These calculated values have been blurred a little, so none is exact

With approximate DFT-HSE06, we obtain for the complex formed by substitutional C and substitutional In in diamond cubic Si an association energy for (C<sub>Si</sub>-In<sub>Si</sub>) (q = -1) formed from C<sub>Si</sub> (q = 0) + In<sub>Si</sub> (q = -1) (energy released on pairing) of 0.78 eV.
Calculations on the complex formed by the F interstitial and the H interstitial in alpha-quartz SiO<sub>2</sub> with approximate DFT-HSE06 (remark: F_i can rearrange into a lower defect) yield an association energy for (F<sub>i</sub>-H<sub>i</sub>) (q = 0) formed from F<sub>i</sub> (q = -1) + H<sub>i</sub> (q = +1) (energy released on pairing) of 2.37 eV.